Estimated by a model fitted to DFT

Task: estimate the ML-predicted r2SCAN+rVV10 result for quartz-type AlAsO4(10-12)/rhombohedral Al2O3(01-12).
Answer: work of separation 1.37 J m⁻²

Q: What does ML-predicted r2SCAN+rVV10 give for Pnma HfSi(001) on Im-3m Na(110)?
A: The work of separation is 1.06 J m⁻².

Task: estimate the ML-predicted r2SCAN+rVV10 result for a film of La(111) on Pd2Si(0001) (remark: this method has passed no lab check, and failed one on pairs that react).
Answer: work of separation 3.05 J m⁻²

Q: What does ML-predicted r2SCAN+rVV10 give for P63/mmc V2AlC(0001) on R-3c TeO3(0001) (remark: this method failed a lab check: work of separation)?
A: The work of separation is 9.19 J m⁻².

Task: estimate the ML-predicted r2SCAN+rVV10 result for hexagonal CrSb(10-10)/cubic SrS(100) (remark: this method failed a lab check: work of separation).
Answer: work of separation 0.32 J m⁻²

Task: estimate the ML-predicted r2SCAN+rVV10 result for 4H-CdBr2(0001)/tetragonal SnF4(001).
Answer: work of separation 0.13 J m⁻²

Task: estimate the ML-predicted r2SCAN+rVV10 result for a film of Mg(0001) on Si2N2O(010) (remark: this method failed its lab check).
Answer: work of separation 1.73 J m⁻²

Q: What does ML-predicted r2SCAN+rVV10 give for hexagonal InN(11-20)/cubic CsAu(110)?
A: The work of separation is 0.66 J m⁻².

Q: What does ML-predicted r2SCAN+rVV10 give for orthorhombic CsS(011)/cubic ZnS(110)?
A: The work of separation is 0.25 J m⁻².

Q: What does ML-predicted r2SCAN+rVV10 give for hexagonal WC(11-20)/orthorhombic VB(010)?
A: The work of separation is 5.75 J m⁻².

Q: What does ML-predicted r2SCAN+rVV10 give for hexagonal Sc5Ge3(0001)/hexagonal Be(0001)?
A: The work of separation is 2.16 J m⁻².

Q: What does ML-predicted r2SCAN+rVV10 give for Im-3m Fe(110) on Fd-3m LaNi2(111)?
A: The work of separation is 2.95 J m⁻².